ML estimates:

1. 1L-ZrSe₂ on a Sb (011̄2) electrode: ML-r2SCAN+rVV10 with HSE06 band edges (remark: this method failed a lab check) Schottky barrier height for electrons 0.23 eV
2. Sc₃Te₂S [Immm]: ML-GGA-PBEsol shear modulus 40.2 GPa